| compound | symmetry | functional | result |
|---|---|---|---|
| triclinic K$_3$CaEuMg$_3$F$_{13}$ | P$\bar{1}$, no. 2 | ML-r²SCAN | hole effective mass m$_h$* 48 mₑ |
| monoclinic KNiGa2(PO4)3·2H2O | C2/c, No. 15 | ML-r2SCAN+U | hole effective mass m$_h$* 7.5 mₑ |
| monoclinic Cu(H$_2$VO$_2$)$_2$ | P2$_1$/c, no. 14 | ML-r2SCAN+rVV10 | hole effective mass m$_h$* 8.8 mₑ |
| orthorhombic BaB$_2$Te$_4$ | Cccm, no. 66 | ML-r2SCAN+rVV10 | hole effective mass m$_h$* 0.57 mₑ |
| Dy2Ti2O7 | Fd-3m | ML-r²SCAN | hole effective mass m$_h$* 1.52 mₑ |
| NaLa3Ta2S2O8 | P-1 | ML-r²SCAN | hole effective mass m$_h$* 1.59 mₑ |
| trigonal AcInTeO$_6$ | P312, no. 149 | ML-r²SCAN | hole effective mass m$_h$* 4.4 mₑ |
| Se12F8INO2 | Cm | ML-r2SCAN+rVV10 | hole effective mass m$_h$* 3.7 mₑ |
| rhombohedral FeCrH$_6$ | R$\bar{3}$, no. 148 | ML-r2SCAN+U | hole effective mass m$_h$* 4.9 mₑ |
| tetragonal LiNiRhF$_6$ | P4$_2$nm, no. 102 | ML-r2SCAN+U | hole effective mass m$_h$* 18.1 mₑ |
| triclinic Y$_3$Al$_3$Ag$_6$As$_{16}$S$_{29}$ | P$\bar{1}$, no. 2 | ML-r²SCAN | hole effective mass m$_h$* 2.49 mₑ |
| monoclinic Na$_4$Ti$_2$MoSO$_{12}$ | P2$_1$/c, no. 14 | ML-r²SCAN | hole effective mass m$_h$* 6.9 mₑ |
| Mg15BeS16 | Cmm2 | ML-r2SCAN, averaged at 300 K, over all directions | average hole effective mass 2.13 mₑ |
| monoclinic calcium diazenide (CaN$_2$) | P2$_1$/c, no. 14 | ML-r²SCAN | hole effective mass m$_h$* 1.67 mₑ |
| BaLaAuS3 | Cmcm | ML-r2SCAN+rVV10 | hole effective mass m$_h$* 1.06 mₑ |
| C10H26IKN2O6 | P-1 | ML-r2SCAN+rVV10 | hole effective mass m$_h$* 18.0 mₑ |